## SCl2 (C2/m)
ML-r²SCAN+rVV10 shifted to the HSE06 gap results
589 nm birefringence: 0.9

## C₇H₈IN₃O₄ (Cc)
ML-r²SCAN+rVV10 shifted to the HSE06 gap results
589 nm birefringence: 0.4

## RuSm₂O₅ (P2₁)
ML-r²SCAN shifted to the HSE06 gap results
589 nm birefringence: 0.5

## ZnTl₂SiTe₄ (I-42m)
an ML model of an independent-particle absorption spectrum (r²SCAN, shifted to HSE06's gap) results
589 nm birefringence: 0.4

## MgCu3Ag2As4O14 (R-3m)
ML-r²SCAN+U shifted to the HSE06 gap results
589 nm birefringence: 0.23

## CoSiAsS (P3m1)
ML-r²SCAN+rVV10 shifted to the HSE06 gap results
589 nm birefringence: 0.6

## C₄H₈BrNO₂ (P2₁2₁2₁)
ML-r²SCAN+rVV10 shifted to the HSE06 gap results
589 nm birefringence: 0.05

## LaBiS3 (Pnma)
ML-r²SCAN shifted to the HSE06 gap results
589 nm birefringence: 0.19

## BiYF₆ (P-1)
ML-r²SCAN shifted to the HSE06 gap+SOC results
589 nm birefringence: 0.025

## NaRb₂PO₄ (C2/c)
ML-r²SCAN shifted to the HSE06 gap results
589 nm birefringence: 0.007

## BiAg₂V₃O₈ (P422)
ML-r²SCAN+U shifted to the HSE06 gap results
589 nm birefringence: 0.12

## ordered Ba₀.₅Ca₀.₅O₂ (C2)
ML-r²SCAN shifted to the HSE06 gap results
589 nm birefringence: 0.16

## MnHgAc₂Ba₂O₈ (C2/m)
ML-r²SCAN+U shifted to the HSE06 gap results
589 nm birefringence: 0.18

## TlNaCsSb (R3m)
ML-r²SCAN+rVV10 shifted to the HSE06 gap results
589 nm birefringence: 1.0

## MnMgO₂ (R-3m)
ML-r²SCAN+U shifted to the HSE06 gap results
589 nm birefringence: 0.015

## Be₃Cu₂Te₄ (P-4m2)
ML-r²SCAN+rVV10 shifted to the HSE06 gap results
589 nm birefringence: 0.06

## WCa₂O₅ (C2)
ML-r²SCAN shifted to the HSE06 gap results
589 nm birefringence: 0.09

## Pr₄Cs₂O₇ (Cmmm)
ML-r²SCAN shifted to the HSE06 gap results
589 nm birefringence: 0.04

## InPdLa₃S₇ (P6₃)
ML-r²SCAN shifted to the HSE06 gap results
589 nm birefringence: 0.11

## EuZn₄Se₅ (R3m)
ML-r²SCAN shifted to the HSE06 gap results
589 nm birefringence: 0.11

## NaAsSeS (P2₁)
ML-r²SCAN shifted to the HSE06 gap results
589 nm birefringence: 0.9

## ScZnCsF₆ (Pc)
ML-r²SCAN shifted to the HSE06 gap results
589 nm birefringence: 0.014

## Cr₄Si₄O₁₃ (P-1)
ML-r²SCAN+U shifted to the HSE06 gap results
589 nm birefringence: 0.08

## KMo(O2)2TiCl (P212121)
ML-r²SCAN shifted to the HSE06 gap results
589 nm birefringence: 0.3